Within ML-r2SCAN+rVV10 with HSE06 band edges, substitutional boron on the tellurium site (BTe) in NaP2ScTe6 [P-31c, #163] (remark: further charges may be stable) is found to have an E(−/0) - E_VBM of 0.61 eV.

Within ML-DD-RSH-CAM, substitutional nitrogen on the sulfur site (NS) in Al2S5SrZn [P21, #4] (remark: further charges may be stable) is found to have an E(−/0) - E_VBM of 1.39 eV.

Substitutional tungsten on the tantalum site (WTa) in AlO4Ta [Pbcn, #60] was studied in ML-hybrid DFT (HSE06) (remark: further charges may be stable), where its E(−/0) - E_VBM equals 4.00 eV.

N on Te's site in Ag2TeO3 [P21/c] was studied in ML-hybrid DFT (HSE06) (remark: further charges may be stable), where its E(−/0) - E_VBM equals 0.99 eV.

W on Ta's site in YTaO4 [C2/c] was studied in ML-DD-RSH-CAM (remark: further charges may be stable), where its E(−/0) - E_VBM equals 5.10 eV.

Within ML-hybrid DFT (HSE06), substitutional nitrogen on the oxygen site (NO) in BaCaO2 [Pnma, #62] (remark: further charges may be stable) is found to have an E(−/0) - E_VBM of 2.18 eV.

Substitutional carbon on the phosphorus site (CP) in CdGa4P4S [R3m, #160] was studied in ML-DD-RSH-CAM (remark: further charges may be stable), where its E(−/0) - E_VBM equals 0.06 eV.

Within ML-hybrid DFT (HSE06), substitutional nitrogen on the oxygen site (NO) in MgO3Ti [R-3, #148] (remark: further charges may be stable) is found to have an E(−/0) - E_VBM of 2.23 eV.

Si on P's site in ZnAlPSe [R3m] was studied in ML-DD-RSH-CAM (remark: further charges may be stable), where its E(−/0) - E_VBM equals 0.87 eV.

Within ML-r2SCAN+rVV10 with HSE06 band edges, substitutional selenium on the bromine site (SeBr) in Br3IrTe6 [R-3c, #167] (remark: further charges may be stable) is found to have an E(−/0) - E_VBM of 0.49 eV.

Substitutional carbon on the germanium site (CGe) in GeO8Zr3 [P3221, #154] was studied in ML-r2SCAN with HSE06 band edges (remark: further charges may be stable), where its E(−/0) - E_VBM equals 4.88 eV.

Within ML-hybrid DFT (HSE06), an yttrium-on-silver antisite defect (YAg) in Ag3Li2O10Y5 [P-31m, #162] (remark: further charges may be stable) is found to have an E(−/0) - E_VBM of 3.50 eV.

Within ML-DD-RSH-CAM, substitutional nitrogen on the oxygen site (NO) in 6H-perovskite Ba3MgO9Sb2 (remark: further charges may be stable) is found to have an E(−/0) - E_VBM of 3.32 eV.

Substitutional lithium on the magnesium site (LiMg) in rocksaline MgMoN2 was studied in ML-hybrid DFT (HSE06) (remark: further charges may be stable), where its E(−/0) - E_VBM equals 0.01 eV.

Mg on Al's site in Sr3Al2As4 [C2/c] was studied in ML-DD-RSH-CAM (remark: further charges may be stable), where its E(−/0) - E_VBM equals 0.02 eV.

Within ML-r2SCAN with HSE06 band edges, substitutional lithium on the tellurium site (LiTe) in double perovskite Ca3O6Te (remark: further charges may be stable) is found to have an E(−/0) - E_VBM of 1.68 eV.